Predictions of a model fitted to DFT for possibly hypothetical materials (not simulated directly).

ML-r2SCAN meta-GGA predicts that Cr3Si on InAs(110) has an areal energy density of the interface of 2.03 J m⁻². ML-r2SCAN meta-GGA gives Ag6Mg6Ca [Immm] a predicted energy band gap of 0.00 eV.